Crystal	Method	Remark	Result
SrHfxTi1−xO3 (x = 0.75)/BaZrO3, strained to K0.5Ag0.5TaO3 (001)	an ML model of a dielectric-dependent hybrid with spin–orbit coupling	this method failed a lab check	CBO (BaZrO3 relative to SrHf0.75Ti0.25O3) 0.26 eV
I4/mmm MoSi2(110) on Pa-3 ZnSe2(110)	ML-r2SCAN+rVV10	this method failed a lab check	interfacial work of separation 1.52 J/m^2
AlP/AlxGa1−xP (x = 0.3125), strained to ZnSe (001)	ML-HSE06 with spin–orbit coupling	this method failed a lab check	CBO (Al0.3125Ga0.6875P relative to AlP) 0.29 eV
LaPt deposited on Al2O3, with 2 O/nm² at the interface	ML-r2SCAN	a learned potential made the glass; this method failed a lab check	effective metal work function 3.39 eV